an ML model of a dielectric-dependent hybrid + spin-orbit coupling predicts that the KNbO<sub>3</sub>/NaTaO<sub>3</sub> interface on a (001) SrHfO<sub>3</sub> substrate (remark: this method failed a lab check) has an electron barrier from the first layer into the second of 0.9 eV. an ML model of a dielectric-dependent hybrid + spin-orbit coupling predicts that the β-Al<sub>0.5</sub>In<sub>0.25</sub>Ga<sub>1.25</sub>O<sub>3</sub>/β-(Al<sub>x</sub>Ga<sub>1−x</sub>)<sub>2</sub>O<sub>3</sub> (x = 0.375) interface on a (001) β-Al<sub>1.25</sub>In<sub>0.5</sub>Ga<sub>0.25</sub>O<sub>3</sub> substrate (remark: this method failed a lab check) has an electron barrier from the first layer into the second of 0.4 eV. an ML model of a dielectric-dependent hybrid + spin-orbit coupling predicts that the BiScO<sub>3</sub>/PbZr<sub>x</sub>Ti<sub>1−x</sub>O<sub>3</sub> (x = 0.25) interface on a (001) La<sub>0.5</sub>Y<sub>0.5</sub>Al<sub>0.5</sub>Sc<sub>0.5</sub>O<sub>3</sub> substrate (remark: this method failed a lab check) has an electron barrier from the first layer into the second of -1.0 eV. an ML model of a dielectric-dependent hybrid + spin-orbit coupling predicts that the CaSnO<sub>3</sub>/K<sub>0.5</sub>Na<sub>0.5</sub>Nb<sub>0.5</sub>Sb<sub>0.5</sub>O<sub>3</sub> interface on a (001) LaInO<sub>3</sub> substrate (remark: this method failed a lab check) has an electron barrier from the first layer into the second of 0.1 eV.